Estimated by a model fitted to DFT

## interface between CuAu(101) and HfGeO4(001)
ML-predicted r²SCAN+rVV10 results
remark: this method failed a lab check: a work of adhesion's change between two substrates
work of separation: 0.75 J/m²

## rhombohedral SmSI(0001)/tetragonal BaWO4(001)
ML-predicted r²SCAN+rVV10 results
work of separation: 0.25 J/m²

## cubic LaSn3(100)/A15 Nb3Au(100)
ML-predicted r²SCAN+rVV10 results
work of separation: 2.96 J/m²

## I4/mcm Ir3Si(001) on Pm-3n Nb3Ge(111)
ML-predicted r²SCAN+rVV10 results
work of separation: 5.07 J/m²

## Pnma Ni2Si(001) on Pnma NiGe(011)
ML-predicted r²SCAN+rVV10 results
work of separation: 2.93 J/m²

## orthorhombic Cr3C2(100)/orthorhombic CoGe2(111)
ML-predicted r²SCAN+rVV10 results
work of separation: 3.7 J/m²

## trigonal SrZn2P2(0001)/rhombohedral CrI3(0001)
ML-predicted r²SCAN+rVV10 results
work of separation: 0.43 J/m²

## cubic NiAl(110)/tetragonal FePt(101)
ML-predicted r²SCAN+rVV10 results
work of separation: 3.78 J/m²

## cubic Nb3Sn(111)/cubic ZrO2(111)
ML-predicted r²SCAN+rVV10 results
remark: this method failed a lab check: work of separation
work of separation: 1.68 J/m²

## cubic BAs(100)/half-Heusler ThNiSn(100)
ML-predicted r²SCAN+rVV10 results
work of separation: 2.23 J/m²

## tetragonal SnF4(001)/cubic ZnSe(110)
ML-predicted r²SCAN+rVV10 results
work of separation: 0.19 J/m²

## Fm-3m Co2FeSi(111) on F-43m BAs(111)B
ML-predicted r²SCAN+rVV10 results
remark: this method failed a lab check: work of separation
work of separation: 3.08 J/m²

## orthorhombic CaAg(001)/orthorhombic AgCu2PS4(010)
ML-predicted r²SCAN+rVV10 results
remark: this method failed a lab check: work of separation
work of separation: 1.44 J/m²

## Imma BaAg2(121) on I4122 CdAs2(110)
ML-predicted r²SCAN+rVV10 results
remark: this method failed a lab check: work of separation
work of separation: 1.37 J/m²

## P6/mmm ScB2(11-20) on Pm-3m VRh3(100)
ML-predicted r²SCAN+rVV10 results
work of separation: 4.56 J/m²

## rhombohedral LiPb(01-12)/β-Mo2N(001)
ML-predicted r²SCAN+rVV10 results
work of separation: 1.83 J/m²

## orthorhombic Cu2SnTe3(101)/rhombohedral Bi2Te3(0001)
ML-predicted r²SCAN+rVV10 results
remark: this method failed a lab check: work of separation
work of separation: 0.37 J/m²

## α2-Ti3Al(0001)/bcc Na(110)
ML-predicted r²SCAN+rVV10 results
work of separation: 1.33 J/m²

## hexagonal NiSb(0001)/tetragonal Ti4O5(101)
ML-predicted r²SCAN+rVV10 results
work of separation: 3.55 J/m²

## Mg(0001) on ScN(001) (rock salt structure)
ML-predicted r²SCAN+rVV10 results
remark: this method failed its lab check
work of separation: 0.97 J/m²

## cubic ZrIr3(100)/cubic GaAs(110)
ML-predicted r²SCAN+rVV10 results
remark: this method failed a lab check: work of separation
work of separation: 3.25 J/m²

## α-V2C(010)/c-BN(111)B
ML-predicted r²SCAN+rVV10 results
remark: this method failed a lab check: work of separation
work of separation: 4.48 J/m²

## C49 ZrSi2(021)/cubic CoO(100)
ML-predicted r²SCAN+rVV10 results
remark: this method failed a lab check: work of separation
work of separation: 1.31 J/m²

## tetragonal MnAl(201)/orthorhombic AgCuS(110)
ML-predicted r²SCAN+rVV10 results
remark: this method failed a lab check: work of separation
work of separation: 2.05 J/m²

## body-centered tetragonal In(110)/wurtzite-stannite Cu2MgSiSe4(010)
ML-predicted r²SCAN+rVV10 results
remark: this method failed a lab check: work of separation
work of separation: 0.44 J/m²

## monoclinic Co2Al9(101)/hexagonal CrSb(0001)
ML-predicted r²SCAN+rVV10 results
work of separation: 2.19 J/m²

## tetragonal CoSn2(100)/fcc Pt(110)
ML-predicted r²SCAN+rVV10 results
work of separation: 3.87 J/m²

## bcc Ta(110)/cubic ScS(100)
ML-predicted r²SCAN+rVV10 results
work of separation: 2.27 J/m²

## bcc Cs(110)/cubic Ge(111)
ML-predicted r²SCAN+rVV10 results
remark: this method failed a lab check: work of separation
work of separation: 1.03 J/m²

## CrB-type TaB(010)/cubic CdTe(100)
ML-predicted r²SCAN+rVV10 results
remark: this method failed a lab check: work of separation
work of separation: 2.45 J/m²

## P4/nmm BiOCl(001) on Fddd RuAl2(001)
ML-predicted r²SCAN+rVV10 results
work of separation: 0.44 J/m²

## fcc Rh(100)/cubic Ba2MgWO6(100)
ML-predicted r²SCAN+rVV10 results
remark: this method failed a lab check: work of separation
work of separation: 1.6 J/m²